Task: estimate the ML-r²SCAN+rVV10 result for a TiC(100) contact to 1L-h-BN.
Answer: energy per unit area to separate the interface into unrelaxed slabs 0.4 J/m²

Task: estimate the ML-r²SCAN+rVV10 result for a CoSi2(110) contact to 1L-SnO.
Answer: energy per unit area to separate the interface into unrelaxed slabs 1.4 J/m²

Task: estimate the ML-r²SCAN+rVV10 result for an Y(0001) contact to 1L-TiS3.
Answer: energy per unit area to separate the interface into unrelaxed slabs 6.1 J/m²

Q: What does ML-r²SCAN+rVV10 give for a Td-MoTe2 contact to 1L-WSi2N4?
A: The energy per unit area to separate the interface into unrelaxed slabs is 0.3 J/m².

Q: What does ML-r²SCAN+rVV10 give for a W(100) contact to 1L-InSe?
A: The energy per unit area to separate the interface into unrelaxed slabs is 5.0 J/m².

Q: What does ML-r²SCAN+rVV10 give for monolayer PtTe2 on W(100)?
A: The energy per unit area to separate the interface into unrelaxed slabs is 3.2 J/m².

Q: What does ML-r²SCAN+rVV10 give for monolayer Bi2Se3 on Pt3Sn(111)?
A: The energy per unit area to separate the interface into unrelaxed slabs is 0.8 J/m².

Task: estimate the ML-r²SCAN+rVV10 result for a Mg(0001) contact to 1L-WS2.
Answer: energy per unit area to separate the interface into unrelaxed slabs 0.5 J/m²

Q: What does ML-r²SCAN+rVV10 give for a TiTe2 contact to 1L-GaSe?
A: The energy per unit area to separate the interface into unrelaxed slabs is 0.2 J/m².

Q: What does ML-r²SCAN+rVV10 give for monolayer WSSe (Se side down) on TaN(110)?
A: The energy per unit area to separate the interface into unrelaxed slabs is 1.1 J/m².

Task: estimate the ML-r²SCAN+rVV10 result for a Pd(100) contact to 1L-PtTe2.
Answer: energy per unit area to separate the interface into unrelaxed slabs 2.1 J/m²

Q: What does ML-r²SCAN+rVV10 give for a Cr(110) contact to 1L-InSe?
A: The energy per unit area to separate the interface into unrelaxed slabs is 4.0 J/m².

Q: What does ML-r²SCAN+rVV10 give for a RhTe2 contact to 1L-InSe?
A: The energy per unit area to separate the interface into unrelaxed slabs is 0.3 J/m².

Q: What does ML-r²SCAN+rVV10 give for a NiTe2 contact to 1L-Sb2Te3?
A: The energy per unit area to separate the interface into unrelaxed slabs is 0.3 J/m².

Q: What does ML-r²SCAN+rVV10 give for a TaC(100) contact to 1L-arsenene?
A: The energy per unit area to separate the interface into unrelaxed slabs is 0.9 J/m².

Task: estimate the ML-r²SCAN+rVV10 result for a NbS2 contact to 1L-GeS.
Answer: energy per unit area to separate the interface into unrelaxed slabs 0.4 J/m²

Q: What does ML-r²SCAN+rVV10 give for a Zn(10-10) contact to 1L-SnSe2?
A: The energy per unit area to separate the interface into unrelaxed slabs is 0.6 J/m².

Task: estimate the ML-r²SCAN+rVV10 result for an In(101) contact to 1L-MoS2.
Answer: energy per unit area to separate the interface into unrelaxed slabs 0.5 J/m²

Task: estimate the ML-r²SCAN+rVV10 result for a NiSi2(111) contact to 1L-antimonene.
Answer: energy per unit area to separate the interface into unrelaxed slabs 0.8 J/m²

Task: estimate the ML-r²SCAN+rVV10 result for a Sb(01-12) contact to 1L-WSi2N4.
Answer: energy per unit area to separate the interface into unrelaxed slabs 0.3 J/m²

Q: What does ML-r²SCAN+rVV10 give for an Ir(110) contact to 1L-MoSi2N4?
A: The energy per unit area to separate the interface into unrelaxed slabs is 0.8 J/m².

Task: estimate the ML-r²SCAN+rVV10 result for an In(001) contact to 1L-MoSSe (Se side down).
Answer: energy per unit area to separate the interface into unrelaxed slabs 0.4 J/m²

Q: What does ML-r²SCAN+rVV10 give for a Cr(100) contact to 1L-Bi2Te3?
A: The energy per unit area to separate the interface into unrelaxed slabs is 4.3 J/m².

Task: estimate the ML-r²SCAN+rVV10 result for a Zn(10-10) contact to 1L-GaTe.
Answer: energy per unit area to separate the interface into unrelaxed slabs 0.3 J/m²